According to ML-r2SCAN meta-GGA, KV3Ga2Ni3 [P-6, #174] has a transverse sound velocity of 2.36 km s⁻¹. At the ML-r2SCAN meta-GGA level, Sr7Nb4Ga8P2Rh4 [C2/m] shows a transverse sound velocity of 2.29 km s⁻¹. According to ML-r2SCAN meta-GGA, MgZr6N8 [Fm-3m, #225] has a transverse sound velocity of 5.17 km s⁻¹. According to ML-r2SCAN meta-GGA, MgIn2Ga [P63/mmc, #194] has a transverse sound velocity of 1.20 km s⁻¹. According to ML-r2SCAN meta-GGA, LaY2In [P4/mmm, #123] has a transverse sound velocity of 2.21 km s⁻¹. At the ML-r2SCAN meta-GGA level, Ho3InN [Pm-3m] shows a transverse sound velocity of 2.78 km s⁻¹. At the ML-r2SCAN meta-GGA level, Y2Pd2Tl3 [C2/m, #12] shows a transverse sound velocity of 1.60 km s⁻¹. At the ML-r²SCAN+rVV10 level, Y5Sb4Te [Pnnm, #58] shows a transverse sound velocity of 2.64 km s⁻¹. According to ML-r2SCAN meta-GGA, NaGe13 [Fm-3c, #226] has a transverse sound velocity of 2.89 km s⁻¹. According to ML-r²SCAN+rVV10, La29Ga3Sb19P [I-4, #82] has a transverse sound velocity of 2.13 km s⁻¹. According to ML-r2SCAN meta-GGA, Ag2GaPS4 [P1] has a transverse sound velocity of 1.92 km s⁻¹. According to ML-r2SCAN meta-GGA, LaYCo2Ge2 [Cm, #8] has a transverse sound velocity of 2.48 km s⁻¹.